Source of all values: a machine-learned model estimating the named method's output, not calculations or measurements. Some random noise has been added.

The surrogate r2SCAN data give the bulk-to-interface transfer energy (dopant energy at the best interface site minus that in the semiconductor) for Pd2Ge on Si(111) with a single Ni interstitial at the interface (remark: an idealized interface) as -1.2 eV.
For the interface segregation energy of the Mo_i defect at the Nb3Ge (A15)/Si(111) interface (remark: an idealized interface), surrogate r2SCAN yields -2.80 eV.
We report the surrogate r2SCAN dopant segregation energy for V3Si on SiGe(110) with an extra Na atom between lattice sites at the interface (remark: an idealized interface) as about -1.78 eV.
Turning to the Mn_i defect placed at the PtGe (MnP type)-on-Si(111) interface (remark: an idealized interface), the surrogate r2SCAN interfacial segregation energy (energy at the preferred interface site, taking the semiconductor interior as zero) amounts to about -1.1 eV.
Surrogate r2SCAN solute segregation energy (energy with the dopant at its preferred interface site less that with it in the semiconductor) for the P_Ge substitutional defect at the buried interface of V3Rh-covered Ge(111) (remark: an idealized interface): -1.5 eV.
With surrogate r2SCAN, the dopant segregation energy (best interface site relative to the semiconductor interior, negative if the interface is preferred) for an interstitial Zn atom at the interface of Si(111) with an overlayer of La (fcc) (remark: an idealized interface) is about -2.58 eV.
With exchange and correlation described by surrogate r2SCAN, the best-site segregation energy for a substitutional B atom at the interface of SiGe(001) with an overlayer of amorphous Y2O3 (remark: an idealized interface; a learned potential made the glass) is about -0.7 eV.
Our surrogate r2SCAN estimate of the interface segregation energy (lowest-energy interface site minus semiconductor bulk site) for substitutional Zn placed at the Pt-on-Si(110) interface (remark: an idealized interface) is -2.6 eV.
[surrogate r2SCAN] The dopant segregation energy for Mg at a site normally held by Ge at the buried interface of Rh2Sn-covered Ge(001) (remark: an idealized interface) is about -1.84 eV.
This section concerns the Mn interstitial placed at the ZrGe2-on-Ge(001) interface (remark: an idealized interface), whose best-site segregation energy in surrogate r2SCAN is -3.69 eV.
For the interfacial segregation energy (energy at the preferred interface site, taking the semiconductor interior as zero) of Mg on the Ge sublattice at the boundary between Ge(111) and a film of Ag (fcc) (remark: an idealized interface), surrogate r2SCAN yields -0.8 eV.
We consider an extra Zn atom between lattice sites at an interface site in the YIn3/Si(110) stack (remark: an idealized interface), for which the surrogate r2SCAN segregation energy per dopant atom is about -2.4 eV.
For Bi substituting for Si at the interface of BaGe on Si(001) (remark: an idealized interface), we find the surrogate r2SCAN bulk-to-interface transfer energy (dopant energy at the best interface site minus that in the semiconductor) to be about -1.7 eV.
Next is a substitutional Mg atom at the boundary between SiGe(110) and a film of ErS (remark: an idealized interface), where surrogate r2SCAN puts the interfacial dopant segregation energy at about -2.5 eV.
In the surrogate r2SCAN description of a substitutional Ga atom at the Ni3Ge (Cu3Au type)/Ge(111) interface (remark: an idealized interface), the dopant segregation energy (positive if the dopant prefers the semiconductor interior to every interface site) is -0.27 eV.
This section concerns W (bcc) on Si(110) with a single Zr interstitial at the interface (remark: an idealized interface), whose segregation energy (best interface site versus semiconductor bulk, negative values favour pile-up) in surrogate r2SCAN is about -2.49 eV.
